# Predictions of a model fitted to DFT for real and hypothetical materials

ML-r²SCAN+rVV10 gives Cu6ScS4 in P63mc a resistivity times mean free path along best axis of 27.8 ×10⁻¹⁶ Ω m².